VNiAu [P21/m] by ML-r²SCAN -> second-order elastic constant C66 65.4 GPa